These calculated values have been blurred a little, so none is exact

With approximate HSE06, we obtain for the nearest-neighbour configuration of the Si-on-Zr substitution and Ti on the Zr sublattice in monoclinic ZrO2 (P21/c) (remark: the host may rearrange around Si_Zr–Ti_Zr(+2); the host may rearrange around Si_Zr–Ti_Zr(+3)) a transition level above valence band (+3/+2) of 0.15 eV.
With approximate HSE06, we obtain for a complex of a Ga atom occupying an Al site and substitutional Mg on the Al sublattice in α-Al2O3 (R-3c) (remark: some electrons of Ga_Al–Mg_Al(-3) may be the host's own; some electrons of Ga_Al(-2) may be the host's own) a stabilization energy of the pair in Ga_Al(-2) + Mg_Al(-1) → Ga_Al–Mg_Al(-3) of -0.8 eV.
With approximate HSE06, we obtain for the Co interstitial carrying total charge 0 in SiC (F-43m) (3C, unpaired electrons: 1) a migration enthalpy (in all three dimensions) of 2.81 eV.
With approximate HSE06, we obtain for the Lu_Hf-Sc_Hf pair in monoclinic HfO2 (remark: the host may rearrange around Lu_Hf–Sc_Hf(+2); the host may rearrange around Lu_Hf–Sc_Hf(+1)) a position of the +2/+1 level above the VBM of 0.11 eV.